| Compound | Space group | Theory | Highest magnetic moment on any atom [Bohr magnetons] |
|---|---|---|---|
| RuCaC | No. 131 | ML-GGA-PBEsol | 0.13 |